Surrogate-model predictions

Formula, Case, Functional, Complex binding energy for (Cr_i–vanadium_i)^2- formed from Cr_i^- + vanadium_i^- (energy released on pairing) [eV]
ferroelectric orthorhombic hafnia, interstitial Cr next to interstitial vanadium, estimated HSE, 0.75